* GdBi2AuO6 [P2/m]: ML-r2SCAN ε(0) 29.6
* magnesium metasilicate [C2/c], Pd_{Mg}: ML-HSE06 (remark: further charges may be stable) (+1/0) defect level above the top of the valence band 1.94 eV
* Pt2Si (100) (ThH2 type) with a Cu (001) overlayer: ML-r²SCAN+rVV10 (remark: this method failed a lab check) reversible work per unit area to separate the interface into two free surfaces 3.22 J/m2
* MgSnTeO6 [P321]: ML-r2SCAN ε(0) 9.9
* La3Pd4Al4 [Immm], (010) surface: ML-r2SCAN workfunction 3.60 eV
* BiHF bilayer: ML-r²SCAN+rVV10 (remark: this method failed a lab check) energy per unit area required to separate the layers 0.412 J/m2
* BaInO3 [Pm-3m]: ML-r²SCAN, quasi-harmonic to first order α_V/3 at 300 K (r2SCAN) 14.2 10⁻⁶/K
* Na2LiPS4 [P-1]: ML-r²SCAN+rVV10 effective mass of a hole (m*_h) 1.84 m_0
* (0001) yttrium diboride surface [P6/mmm]: ML-r2SCAN surface formation energy 2.78 J/m2
* C49-TiSi2 on a H-terminated diamond (110) substrate: ML-r2SCAN energy per unit interface area 0.71 J/m2
* NaTaO3/NaNbO3 heterojunction grown on BiGa0.75In0.25O3(001): an ML model of a dielectric-dependent hybrid with spin–orbit coupling (remark: this method failed a lab check) CBO (NaNbO3 − NaTaO3) -0.78 eV
* Sn3Pt deposited on a-Al2O3, with 7 O/nm² at the interface: ML-r2SCAN (remark: a learned potential made the glass) ideal work of separation with unrelaxed surfaces 2.27 J/m2
* VB2 on AlGaSb2(110): ML-r2SCAN energy per unit interface area 1.43 J/m2
* TiMnAlZnPd12 [C2/m]: ML-r2SCAN enthalpy of formation -0.49 eV/atom
* Ca3Mn2Ge6NF19 [P2_12_12_1]: ML-r2SCAN electron effective mass 2.65 m_0
* MgY on a SiGe (001) substrate: ML-r2SCAN energy per unit interface area -1.25 J/m2